Task: estimate the ML-r²SCAN result for SrCaCo2Ge2 (P-3m1).
Answer: unscreened Drude ħω_p 3.1 eV